Task: estimate the ML-r²SCAN result for a crystalline NbZrC2/amorphous HfO2 stack (remark: a learned potential made the glass; this method failed a lab check).
Answer: Φm,eff 4.0 eV

Q: What does ML-r²SCAN give for FeZr2Sb2 [Pmc21]?
A: The ωp is 1.5 eV.

Q: What does ML-r²SCAN give for Au3Ru on amorphous Al2O3 with 7 O/nm² between them (remark: a learned potential made the glass; this method failed a lab check)?
A: The Φm,eff is 6.4 eV.

Task: estimate the ML-r2SCAN+rVV10 result for TaC(100) covered by CoSi2(110) (remark: this method failed a lab check).
Answer: work of separation W_sep 2.4 J/m2

Task: estimate the ML-GGA-PBEsol result for a (01-12)-oriented surface of SnTiSe2 [R-3m].
Answer: surface energy σ 0.4 J/m2

Task: estimate the ML-r2SCAN+D3 result for melt-quenched amorphous Ga–Si–Sb (76 at.% Ga, 8 at.% Si and 16 at.% Sb) (remark: a learned potential made the glass).
Answer: formation energy per atom -0.3 eV atom⁻¹

Q: What does ML-r²SCAN give for Ti9Hf3Si8Ge4Se12 [Pmma]?
A: The formation energy per atom is -1.0 eV atom⁻¹.

Task: estimate the ML-r2SCAN+rVV10 with HSE06 band edges result for Au(111) on Li2SiO3(100) (lithium metasilicate structure).
Answer: n-type barrier height 4.5 eV

Q: What does ML-r²SCAN give for a (110)-oriented surface of BeP6H2 [C2/c] (from the bulk band edges)?
A: The ionization potential is 5.3 eV.

Task: estimate the ML-r2SCAN with HSE06 band edges result for the Zn self-interstitial (Zn_{i}) in Zn32S31 [P-43m] (in the growth that favours it most) (remark: further charges may be stable).
Answer: formation energy for EF in the middle of the band gap 1.8 eV

Task: estimate the ML-r²SCAN result for Mo2V3Al4Mn3 [P2/m].
Answer: modulus of rigidity (G) 82 GPa

Q: What does ML-r2SCAN+rVV10 give for the (001) surface of Mg4AsP3 [P21]?
A: The ionization potential is 4.2 eV.